ML-r2SCAN+rVV10 predicts that ZnMgC2As4 [I-42m] has a density ρ of 4.4 g/cm3. ML-r2SCAN+rVV10 with HSE06 band edges predicts that S_As in Te2GeAs2 [P2_1/c] (in the growth that favours it most) (remark: further charges may be stable) has a formation energy at the VBM for charge state +1 of 0.6 eV.